## P63/mmc Cr2AlC(0001) on Pm-3m BaSnO3(100)
ML-r2SCAN+rVV10 results
remark: this method failed a lab check
work of separation: 3.14 J m⁻²

## Mo3DySe8 in R-3m
ML-HSE06 results
remark: 4f levels left out
estimated Eg: 0.00 eV

## 2L-AuSI
ML-r2SCAN+rVV10 results
remark: this method failed a lab check
work of separation: 0.264 J m⁻²

## Na2MnAg5Bi2As2 in Cm
ML-r²SCAN results
plasma frequency: 2.93 eV

## amorphous Fe67W33 oxide
ML-r2SCAN+rVV10 results
remark: a learned potential made the glass
ρ: 5.57 g cm⁻³

## crystalline Au3W on top of Al2O3
ML-r²SCAN results
remark: a learned potential made the glass
unrelaxed Wad: 1.17 J m⁻²

## Ag2MgO(CO3) in Pmma
ML-HSE06 results
estimated Eg: 2.29 eV

## F-43m SiC(110) on P-3m1 CaMg2Dy2(0001)
ML-r2SCAN+rVV10 with HSE06 band edges results
remark: 4f levels left out
band offset VBM(film) − VBM(substrate): -0.66 eV

## Zr3Nb8Si2O2 in I41md, (213) surface
ML-r²SCAN results
E_vac − EF: 3.69 eV

## LuCuHAu3 in I41/a, (001) surface
ML-r²SCAN results
surface energy: 1.07 J m⁻²

## AlTi on top of SiO2
ML-r²SCAN results
remark: a learned potential made the glass
unrelaxed Wad: 1.24 J m⁻²

## SrLaAgSeS2 in Cmcm, neutral S vacancy (V_S), S-rich
ML-r²SCAN results
formation energy E_f: 3.22 eV

## HfGaB4 in P6/mmm
ML-r2SCAN, from the Fermi surface results
average plasma frequency: 5.84 eV

## Ag2FeSnSe4 in I-42m, (001) surface, from the bulk band edges
ML-HSE06 results
ionisation energy: 5.44 eV

## Ni(001) on Pt2Si(100)
ML-r2SCAN+rVV10 results
remark: this method failed a lab check
work of separation: 3.85 J m⁻²

## Bi2AlN3 in Cmc21, interchange of one Al atom and one Bi atom, charge: 0
ML-r²SCAN results
total energy change on exchanging the positions of two nearby atoms: 2.42 eV

## BaCaMgH6 in P4/mbm
ML-r²SCAN results
mh*: 0.74 m_0

## Pm-3m ThRh3(111)/Fm-3m LiCl(100) interface, fit 2
ML-r2SCAN+rVV10 with HSE06 band edges results
remark: this method failed a lab check
barrier height ΦBn: 3.39 eV

## Hf2(CN2)N2 in P-3m1, vanadium at the Hf position
ML-DD-RSH-CAM results
remark: further charges may be stable
transition level ε(+/0) measured from the VBM: 1.29 eV

## ScAg4 on Si(001), with segregated Al
ML-r2SCAN with HSE06 band edges results
remark: this method failed a lab check
barrier height ΦBn: 0.28 eV

## P63/mmc Hf(0001) on Pm-3m ZrRu(110), fit 4
ML-r2SCAN+rVV10 results
remark: this method failed a lab check
work of separation: 4.32 J m⁻²

## Ag3GeSb3Te7 in R3
ML-r²SCAN results
E_f: -0.06 eV/atom

## La5CSb3 in P63/mcm, (10-10) surface
an ML model of the study of adsorption in HSE06 (starting from r2SCAN's structures) results
ΔE_N* (HSE06): -1.59 eV

## Rh with S in solid solution (400 K)
ML-r²SCAN results
free energy change per solute atom on segregation from the bulk to grain boundaries: -1.62 eV

## CdPt on amorphous SiO2
ML-r²SCAN results
remark: a learned potential made the glass
unrelaxed Wad: 0.40 J m⁻²

## SbAsO3 in P-1
ML-r2SCAN+D4 results
remark: without LO-TO splitting
highest optical phonon frequency at Γ: 803 1/cm

## BaAl5RePt5 in Cmcm, (150) facet
ML-r²SCAN results
E_vac − EF: 3.80 eV

## Ca7LaZn4Pd8 in R-3m
ML-r²SCAN results
K0: 64 GPa

## Mg2CdZn2Se5 in I-4m2, (118) facet
ML-r2SCAN+rVV10 results
surface energy: 0.60 J m⁻²

## InAs/InAsSb (Sb content 50%), pseudomorphic on GaSb(110)
ML-HSE06 + spin-orbit coupling results
remark: this method failed a lab check
band offset CBM(second layer) − CBM(first layer): 0.39 eV

## RuGa/BP(110) contact
ML-r²SCAN results
interface energy: 1.39 J m⁻²

## Bi2Se3 monolayer in contact with Mo(110)
ML-r2SCAN+rVV10 with HSE06 band edges results
remark: this method failed a lab check
barrier height ΦBn: -0.48 eV